Machine-learning estimates, not calculations

1. Ir(001) coating on molybdenum disilicide-type MoSi₂(001): estimated r2SCAN+rVV10 (remark: this method has passed no lab check, and failed one on pairs that react) W_sep 5.4 J m⁻²
2. rhombohedral NaErS₂(101̄4)/hexagonal MoSe₂(0001) interface: estimated r2SCAN+rVV10 W_sep 0.3 J m⁻²
3. hexagonal NbSe₂(0001)/antifluorite Na₂Te(111) interface: estimated r2SCAN+rVV10 (remark: this method failed a lab check: work of separation) W_sep 0.4 J m⁻²
4. I4/mcm Nb5Ge3(101) on Pm-3m LaZn(110): estimated r2SCAN+rVV10 W_sep 2.8 J m⁻²
5. tetragonal Ti₂N(111)/hexagonal InGaO₃(101̄2) interface: estimated r2SCAN+rVV10 (remark: this method failed a lab check: work of separation) W_sep 4.1 J m⁻²
6. fcc Cu(110)/rhombohedral Bi₃Se₄(0001) interface: estimated r2SCAN+rVV10 W_sep 1.6 J m⁻²
7. hexagonal Nb₅N₆(0001)/rhombohedral Ga₂O₃(101̄1) interface: estimated r2SCAN+rVV10 (remark: this method failed a lab check: work of separation) W_sep 2.8 J m⁻²
8. D03 Fe₃Si(110)/orthorhombic CaZrO₃(100) interface: estimated r2SCAN+rVV10 (remark: this method failed a lab check: work of separation) W_sep 1.9 J m⁻²
9. R-3 CaSnF6(01-12) on I41/amd ScVO4(100): estimated r2SCAN+rVV10 W_sep 1 J m⁻²
10. P21/c MoO2(10-1) on Fm-3m Ag(110): estimated r2SCAN+rVV10 W_sep 0.9 J m⁻²
11. tetragonal Zr₂Si(101)/pyroxene-type BiGaO₃(001) interface: estimated r2SCAN+rVV10 (remark: this method failed a lab check: work of separation) W_sep 2.3 J m⁻²
12. tetragonal TiGa₃(001)/rhombohedral AlF₃(112̄0) interface: estimated r2SCAN+rVV10 (remark: this method failed a lab check: work of separation) W_sep 0.6 J m⁻²